{"compound": "BaPdS2(110) (Cmcm) covered by MoO2(010) (P21/c)", "method": "ML-r2SCAN+rVV10 with HSE06 band edges", "remark": "this method failed a lab check", "electron barrier [eV]": 0.65}
{"compound": "BaF2(111) (Fm-3m) covered by TiAl3(101) (I4/mmm), lattice match 2", "method": "ML-r2SCAN+rVV10 with HSE06 band edges", "remark": "this method failed a lab check", "electron barrier [eV]": 2.03}
{"compound": "Bi2TeO5(100) (Aem2) covered by Ni3S2(10-11) (R32)", "method": "ML-r2SCAN+rVV10 with HSE06 band edges", "remark": "this method failed a lab check", "electron barrier [eV]": 0.74}
{"compound": "BaO(100) (Fm-3m) covered by Ag(111) (Fm-3m)", "method": "ML-r2SCAN+rVV10 with HSE06 band edges", "remark": "this method failed a lab check", "electron barrier [eV]": 1.61}